YCu2AlSi (I4mm) | ML-r²SCAN | bare plasma frequency ω_pl 5.86 eV
TiPt2AlSn (Pmmm) | ML-r²SCAN | bare plasma frequency ω_pl 3.72 eV
Sc5ZrIr4 (P4/mmm) | ML-r²SCAN | bare plasma frequency ω_pl 3.52 eV
Au7Ge3Ga2 (P-3m1, trigonal) | ML-r²SCAN | bare plasma frequency ω_pl 5.79 eV
Mg3NiIn (Pmma) | ML-r²SCAN | bare plasma frequency ω_pl 5.43 eV
SrVAg3Pd4O14 (Im-3, cubic) | ML-r²SCAN | bare plasma frequency ω_pl 1.85 eV
Cu4ZnAu2Ga (R-3m, rhombohedral) | ML-r²SCAN | bare plasma frequency ω_pl 8.10 eV
TiCu3Si3 (P4/mmm, tetragonal) | ML-r²SCAN | bare plasma frequency ω_pl 3.86 eV
W3B4 (Immm) | ML-r²SCAN | bare plasma frequency ω_pl 6.61 eV
Ce5Ta4Se (Immm, orthorhombic) | ML-r²SCAN | intraband plasma energy at the r2SCAN level 2.27 eV
La2YAl12Au3 (P6_3/mmc, hexagonal) | ML-r²SCAN | bare plasma frequency ω_pl 3.43 eV
Hf2Pd3Pt (P4mm, tetragonal) | ML-r²SCAN | bare plasma frequency ω_pl 4.35 eV